rubidium lanthanum tungstate (RbLaW2O8) [#13], (100) surface
functional: ML-r2SCAN
valence band maximum below the vacuum level: 5.00 eV

C11H12N4(100) [#2]
functional: ML-r2SCAN
valence band maximum below the vacuum level: 5.11 eV